Values estimated by a neural network for materials that may not exist (not first-principles results):

compound  space group  theory  estimated band gap with spin-orbit coupling [eV]
Co3Y10Te3  P-62m, hexagonal  ML-r2SCAN  0.00